Surrogate-model predictions

| compound | functional | interfacial work of separation [J m⁻²] |
|---|---|---|
| Pnma Ir3Si4(100)/R-3m LiPb(10-11) junction | ML-predicted r2SCAN+rVV10 | 1.99 |
| P63/mmc InGaO3(0001) on Pnma GeS(100) | ML-predicted r2SCAN+rVV10 | 0.29 |